# Neural-network predictions for materials that may not exist (not first-principles results)

At the ML-r2SCAN+rVV10 with HSE06 band edges level, the rock salt-type KCl(110)/RuAl(110) interface shows an n-SBH of 2.4 eV.

According to ML-r2SCAN+rVV10 with HSE06 band edges, the thortveitite-type Y2Si2O7(110)/Li(110) interface has an n-SBH of 1.3 eV.

At the ML-r2SCAN+rVV10 with HSE06 band edges level, the paratellurite-type TeO2(100)/Ni(111) interface shows an n-SBH of 2.0 eV.

According to ML-r2SCAN+rVV10 with HSE06 band edges, the berlinite-type AlPO4(10−12)/Ir(001) interface has an n-SBH of 3.4 eV.

According to ML-r2SCAN+rVV10 with HSE06 band edges, the C(111) (diamond type)/Ga(010) interface has an n-SBH of 3.9 eV.

At the ML-r2SCAN+rVV10 with HSE06 band edges level, the bixbyite-type Sc2O3(110)/Fe(110) interface shows an n-SBH of 1.9 eV.

At the ML-r2SCAN+rVV10 with HSE06 band edges level, NiAl(110) on Ta2O5(110) (B-type pentoxide structure) shows an n-SBH of 1.4 eV.

At the ML-r2SCAN+rVV10 with HSE06 band edges level, the ZrO2(001) (tetragonal zirconia type)/Ce(001) interface shows an n-SBH of 0.9 eV.

According to ML-r2SCAN+rVV10 with HSE06 band edges, the zircon-type YPO4(100)/Tl(0001) interface has an n-SBH of 3.1 eV.

At the ML-r2SCAN+rVV10 with HSE06 band edges level, Sn(100) on MgF2(110) (rutile structure) shows an n-SBH of 2.6 eV.

At the ML-r2SCAN+rVV10 with HSE06 band edges level, the Sn-terminated orthorhombic perovskite-type SrSnO3(010)/Ir(111) interface shows an n-SBH of 1.4 eV.

At the ML-r2SCAN+rVV10 with HSE06 band edges level, the Si3N4(10−10) (β-silicon nitride type)/Co(0001) interface shows an n-SBH of 3.6 eV.

At the ML-r2SCAN+rVV10 with HSE06 band edges level, the wurtzite-type AlN(10−10)/Pd(001) interface shows an n-SBH of 3.6 eV.

At the ML-r2SCAN+rVV10 with HSE06 band edges level, the rutile-type MgF2(110)/Pt3Sn(111) interface shows an n-SBH of 3.3 eV.

At the ML-r2SCAN+rVV10 with HSE06 band edges level, Sb(0001) on TiO2-ended SrTiO3(001) (cubic perovskite structure) shows an n-SBH of 1.1 eV.

According to ML-r2SCAN+rVV10 with HSE06 band edges, the rhombohedral perovskite-type LaAlO3(11−20)/Re(0001) interface has an n-SBH of 1.6 eV.

According to ML-r2SCAN+rVV10 with HSE06 band edges, the TiO2(001) (anatase type)/Cu(111) interface has an n-SBH of 0.2 eV.

According to ML-r2SCAN+rVV10 with HSE06 band edges, Cd(0001) on ZrSiO4(101) (zircon structure) has an n-SBH of 2.6 eV.

At the ML-r2SCAN+rVV10 with HSE06 band edges level, the rhombohedral perovskite-type LaAlO3(10−10)/V(110) interface shows an n-SBH of 1.4 eV.

According to ML-r2SCAN+rVV10 with HSE06 band edges, the lithiophosphate-type Li3PO4(010)/Cu(001) interface has an n-SBH of 4.1 eV.

According to ML-r2SCAN+rVV10 with HSE06 band edges, Ag(111) on LiTaO3(10−10) (lithium niobate structure) has an n-SBH of 1.5 eV.

According to ML-r2SCAN+rVV10 with HSE06 band edges, the Ga2O3(0001) (corundum type)/Re(0001) interface has an n-SBH of 1.6 eV.

According to ML-r2SCAN+rVV10 with HSE06 band edges, Pd(111) on HfO2(111) (baddeleyite structure) has an n-SBH of 2.5 eV.

At the ML-r2SCAN+rVV10 with HSE06 band edges level, the rock salt-type MgO(110)/Pt3Sn(111) interface shows an n-SBH of 3.5 eV.